Ba2TiO4 (space group P21/c), Cl on O's site, in the growth that favours it most by ML-r²SCAN with HSE06 band edges (remark: further charges may be stable) => formation energy (EF = Eg/2) 0.81 eV
tetragonal Rb3Zn2SiGeP15 (space group #82), substitutional N impurity at the Ge site, at the allowed chemical potentials that minimize its formation energy by ML-r²SCAN+rVV10 with HSE06 band edges (remark: further charges may be stable) => formation energy (EF = Eg/2) 2.60 eV